Output of a DFT surrogate for possibly hypothetical materials (not first-principles results).

a-HfLuSiON (32.5 at.% Hf, 4.7 at.% Lu, 2 at.% Si, 30.4 at.% O and 30.4 at.% N); ML-r2SCAN+rVV10 (remark: a learned potential made the glass); density 9.8 g/cm³
a-BLaSiMgON (19.1 at.% B, 14.2 at.% La, 3.7 at.% Si, 3.7 at.% Mg, 55.7 at.% O and 3.6 at.% N); ML-r2SCAN+rVV10 (remark: a learned potential made the glass); density 4.3 g/cm³
a-AlBaZrON (28.1 at.% Al, 8 at.% Ba, 5.9 at.% Zr, 50.5 at.% O and 7.5 at.% N); ML-r2SCAN+rVV10 (remark: a learned potential made the glass); density 4.0 g/cm³
amorphous yttrium tantalum lanthanum lithium oxide (Ta/(Y+Ta+La+Li) = 0.23, La/(Y+Ta+La+Li) = 0.19, Li/(Y+Ta+La+Li) = 0.15); ML-r2SCAN+rVV10 (remark: a learned potential made the glass); density 6.1 g/cm³
amorphous Te54La46 oxide; ML-r2SCAN+rVV10 (remark: a learned potential made the glass); density 5.7 g/cm³
Fe-Al-B metallic glass (37 at.% Al and 17 at.% B, balance Fe); ML-r2SCAN (remark: a learned potential made the glass); density 5.2 g/cm³
amorphous As62In8Se30; ML-r2SCAN+rVV10 (remark: a learned potential made the glass); density 4.9 g/cm³
amorphous lanthanum tantalum hafnium yttrium oxide (Ta/(La+Ta+Hf+Y) = 0.28, Hf/(La+Ta+Hf+Y) = 0.2, Y/(La+Ta+Hf+Y) = 0.13); ML-r2SCAN+rVV10 (remark: a learned potential made the glass); density 7.3 g/cm³